# Learned estimates of DFT results for possibly hypothetical materials (not first-principles results)

compound, method, interfacial energy σ [J/m2]
ScIn3 on AlGaSb2(110), ML-r²SCAN, 0.43
ErSi/6H-SiC (0001) contact, ML-r²SCAN, 2.04
Ni3Ge/InGaAs2 (001) contact, ML-r²SCAN, 1.04
InP3/In2AsP (110) contact, ML-r²SCAN, 0.81
Ti3Cu4/AlGaSb2 (001) contact, ML-r²SCAN, 0.19
"Nb3Pt/Si (100) contact, with Hf segregated at the interface", ML-r²SCAN, 0.28
NbC/GaP (110) contact, ML-r²SCAN, 0.66
TaRh3/GaP (100) contact, ML-r²SCAN, 0.41
Hf5Si3/β-Ga2O3 (100) contact, ML-r²SCAN, -2.23
Ru/4H-SiC (0001) contact, ML-r²SCAN, 1.29
Au3In/3C-SiC (100) contact, ML-r²SCAN, 1.12
Zr2Si/AlAs (001) contact, ML-r²SCAN, 0.53
Rh2P/c-BN (110) contact, ML-r²SCAN, 3.85
WN/α-Ga2O3 (0001) contact, ML-r²SCAN, -1.16
ZrGe2/BAs (001) contact, ML-r²SCAN, 0.54
"Lu5Si3 on Si(001), with segregated W", ML-r²SCAN, 0.96